Machine-learning estimates, not calculations

At the ML-DFT-HSE06 level, B migration by the interstitial mechanism in YF3 (Pnma) (orthorhombic, charge +3) shows a migration barrier of 1.04 eV.
At the surrogate DFT-HSE06 level, Mg on Hf's site next to W on Hf's site in HfSiO4 (I41/amd) (remark: shallow levels aren't counted) shows a (+2/+1) double donor level above the valence band of 0.33 eV.
According to ML-estimated DFT-HSE06, Ca on Ga's site next to Cu on Ga's site in wurtzite GaN (P63mc) (remark: shallow levels aren't counted) has a (−2/−3) triple acceptor level above the valence band of 2.38 eV.
According to surrogate DFT-HSE06, interstitial vanadium next to Cu replacing Hf in monoclinic HfO₂ (#14) has a pair binding energy (positive means attraction) for (Cu_Hf-vanadiumᵢ) (q = 0) formed from Cu_Hf (q = -2) + vanadiumᵢ (q = +2) of 3.17 eV.
According to ML-estimated DFT-HSE06, interstitial O next to substitutional Zn in Ge (remark: shallow levels aren't counted) has a (−1/−2) double acceptor level above the valence band of 0.1 eV.
At the ML-predicted DFT-HSE06 level, interstitial N next to Sr replacing Ga in beta-Ga₂O₃ shows a pair binding energy (positive means attraction) for (Sr_Ga-Nᵢ) (q = +2) formed from Sr_Ga (q = 0) + Nᵢ (q = +2) of 0.74 eV.
At the ML-DFT-HSE06 level, Na replacing Sr next to Fe replacing Ti in antiferrodistortive SrTiO₃ shows a pair binding energy (positive means attraction) for (Fe_Ti-Na_Sr) (q = -2) formed from Fe_Ti (q = -1) + Na_Sr (q = -1) of -0.14 eV.
According to estimated DFT-HSE06, interstitial Mn next to La replacing In in InP (remark: shallow levels aren't counted) has a (+1/0) donor level above the valence band of 1.07 eV.